Estimates from a network trained on simulations for materials that may not exist

At the ML-r2SCAN with HSE06 band edges level, PdSn4 deposited on 6H-SiC(0001) (remark: this method failed a lab check) shows an electron barrier of 1.19 eV.

According to ML-r2SCAN+rVV10, Rb2PtS2(013) with a MoP(10-10) overlayer (remark: this method failed a lab check) has a work of separation of 0.69 J/m².

At the ML-r²SCAN level, Bi2PtO4 (110) (P4/ncc) (from the bulk band edges) shows an ionization potential of 3.25 eV.

At the ML-HSE level, Te on O's site in CuRhO2 (R-3m) (remark: further charges may be stable) shows a transition level above valence band (0/-1) of 2.05 eV.

According to ML-r2SCAN+rVV10, CsNdSe2 (R-3m) has a hole mass of 0.81 m_e.

According to ML-r2SCAN+rVV10, Sr3BiN(110) with a RbNdS2(10-11) overlayer (remark: this method failed a lab check) has a work of separation of 0.64 J/m².

According to ML-r²SCAN, LiEu2Al(CN2)4 (C2/c) has a shear modulus of 26.4 GPa.

At the ML-HSE level, Cr4BrCl3O4 (Pmmn) shows a predicted band gap of 3.11 eV.